Values estimated by a neural network for real and hypothetical materials

[ML-r²SCAN+rVV10] F7FeSe (space group Pnma): hole mass = 7 m_e
[ML-r²SCAN+rVV10] NaNO2·H2O (space group P21/c): hole mass = 15 m_e
[ML-r2SCAN] Cs2OsHF7 (space group P21/m): hole mass = 39 m_e
[ML-r²SCAN+rVV10] AsBiCdSr2 (space group P1): hole mass = 0.4 m_e
[ML-r²SCAN+rVV10] InMoNdO6 (space group Pm): hole mass = 4 m_e
[ML-r2SCAN] Ce2(CN2)3 (space group C2/m): hole mass = 7 m_e
[ML-r²SCAN+rVV10] CdCN3H6Br3 (space group C2/c): hole mass = 3.0 m_e
[ML-r²SCAN+U] Ag2CoO6V (space group P1): hole mass = 3.2 m_e
[ML-r²SCAN+rVV10] C6H8Br2Cl4N4Pd (space group C2/c): hole mass = 7 m_e
[ML-r²SCAN+rVV10] ordered Sr0.75Ba0.25S (space group P2): hole mass = 1.0 m_e
[ML-r2SCAN] CsLa2NaO4 (space group Cmcm): hole mass = 6 m_e
[ML-r²SCAN+rVV10] KPSe2S (space group Immm): hole mass = 1.0 m_e